Surrogate-model predictions

a film of orthorhombic VB(001) on rhombohedral RbDyO$_{2}$(10$\bar{1}$1) was studied in surrogate r2SCAN+rVV10 (remark: this method failed a lab check: work of separation), where its interface separation energy equals 0.62 J/m2.
Within surrogate r2SCAN+rVV10, P42/mnm TiO2(100) on P3121 Se(10-10) is found to have an interface separation energy of 0.22 J/m2.
Fm-3m RbF(100) on P3m1 CuScS2(11-20) was studied in surrogate r2SCAN+rVV10, where its interface separation energy equals 0.81 J/m2.
Within surrogate r2SCAN+rVV10, a film of tetragonal Zr$_{3}$Te(110) on tetragonal YSi$_{2}$(001) is found to have an interface separation energy of 3.68 J/m2.
I4/mmm Bi2O2Se(101) on P-3m1 SnSe2(0001) was studied in surrogate r2SCAN+rVV10, where its interface separation energy equals 0.35 J/m2.
P-3m1 Ti2O(0001) on F-43m ZnTe(111)B was studied in surrogate r2SCAN+rVV10 (remark: this method failed a lab check: work of separation), where its interface separation energy equals 2.32 J/m2.
Within surrogate r2SCAN+rVV10, a film of cubic LaRh$_{2}$(100) on rock-salt TbAs(100) is found to have an interface separation energy of 2.23 J/m2.
Within surrogate r2SCAN+rVV10, a film of delafossite PtCoO$_{2}$(0001) on orthorhombic CaBr$_{2}$(110) (remark: this method failed a lab check: work of separation) is found to have an interface separation energy of 1.29 J/m2.
Within surrogate r2SCAN+rVV10, a film of cubic Th$_{3}$P$_{4}$(110) on orthorhombic RbO(001) is found to have an interface separation energy of 0.31 J/m2.
Fm-3m LaBi(100) on R-3 BaSnF6(11-20) was studied in surrogate r2SCAN+rVV10 (remark: this method failed a lab check: work of separation), where its interface separation energy equals 0.64 J/m2.
P6/mmm SrAg5(11-21) on Pnma SrCaGe(001) was studied in surrogate r2SCAN+rVV10 (remark: this method failed a lab check: work of separation), where its interface separation energy equals 1.34 J/m2.
Within surrogate r2SCAN+rVV10, a film of tetragonal Sn(110) on hexagonal Nb$_{2}$AlC(0001) is found to have an interface separation energy of 3.36 J/m2.
Within surrogate r2SCAN+rVV10, a film of tetragonal Pt$_{3}$Ge(101) on foordite SnNb$_{2}$O$_{6}$(100) (remark: this method failed a lab check: work of separation) is found to have an interface separation energy of 1.17 J/m2.
Within surrogate r2SCAN+rVV10, Pmmn CuTe(001) on Pm-3m HfRu(100) is found to have an interface separation energy of 2.27 J/m2.
a film of CaCu5-type YCo$_{5}$(0001) on cubic PbS(100) was studied in surrogate r2SCAN+rVV10 (remark: this method failed a lab check: work of separation), where its interface separation energy equals 2.03 J/m2.
a film of cubic CoSi$_{2}$(110) on CsCl-type NdHg(110) was studied in surrogate r2SCAN+rVV10, where its interface separation energy equals 2.81 J/m2.
a film of D0a TaNi$_{3}$(001) on monoclinic In$_{2}$Ge$_{2}$O$_{7}$(010) was studied in surrogate r2SCAN+rVV10 (remark: this method failed a lab check: work of separation), where its interface separation energy equals 2.11 J/m2.
Within surrogate r2SCAN+rVV10, a film of CrB-type TaB(010) on rhombohedral YOF(0001) (remark: this method failed a lab check: work of separation) is found to have an interface separation energy of 1.25 J/m2.
Within surrogate r2SCAN+rVV10, Pm-3m HfIr3(111) on C2/m CoGe(100) is found to have an interface separation energy of 3.98 J/m2.
a film of hexagonal ScTe(10$\bar{1}$0) on TiSi$_{2}$(001) (Fddd) was studied in surrogate r2SCAN+rVV10, where its interface separation energy equals 1.1 J/m2.
Within surrogate r2SCAN+rVV10, I41/amd Sn(100) on Pa-3 PdSb2(110) is found to have an interface separation energy of 1.52 J/m2.
Within surrogate r2SCAN+rVV10, a film of cubic LaCd(110) on rhombohedral KPrTe$_{2}$(10$\bar{1}$4) (remark: this method failed a lab check: work of separation) is found to have an interface separation energy of 0.84 J/m2.
a film of cubic PbSe(100) on chalcopyrite CuInTe$_{2}$(001) was studied in surrogate r2SCAN+rVV10, where its interface separation energy equals 0.3 J/m2.
Within surrogate r2SCAN+rVV10, a film of hexagonal NiSb(10$\bar{1}$0) on monoclinic HfSe$_{3}$(001) (remark: this method failed a lab check: work of separation) is found to have an interface separation energy of 0.35 J/m2.
a film of β-Ta$_{2}$N(11$\bar{2}$$\bar{1}$) on Td-WTe$_{2}$(001) was studied in surrogate r2SCAN+rVV10, where its interface separation energy equals 1.22 J/m2.
a film of orthorhombic TiSi(210) on monoclinic TaON(100) was studied in surrogate r2SCAN+rVV10 (remark: this method failed a lab check: work of separation), where its interface separation energy equals 1.79 J/m2.
P63/mmc CuS(0001) on P63/mmc Zr2InN(10-10) was studied in surrogate r2SCAN+rVV10, where its interface separation energy equals 2.11 J/m2.
Fd-3m Ge(110) on Fm-3m LuN(100) was studied in surrogate r2SCAN+rVV10, where its interface separation energy equals 0.97 J/m2.
a film of orthorhombic MgB$_{4}$(100) on cubic InP(111)A was studied in surrogate r2SCAN+rVV10, where its interface separation energy equals 0.95 J/m2.
Within surrogate r2SCAN+rVV10, a film of trigonal SiO$_{2}$(10$\bar{1}$1) on cubic ErAuSn(110) is found to have an interface separation energy of 2.66 J/m2.
a film of antifluorite Ir$_{2}$P(100) on tetragonal Zn$_{3}$P$_{2}$(001) was studied in surrogate r2SCAN+rVV10 (remark: this method failed a lab check: work of separation), where its interface separation energy equals 3.77 J/m2.
a film of tetragonal MoO$_{2}$(100) on hexagonal Mg(10$\bar{1}$0) was studied in surrogate r2SCAN+rVV10, where its interface separation energy equals 2.36 J/m2.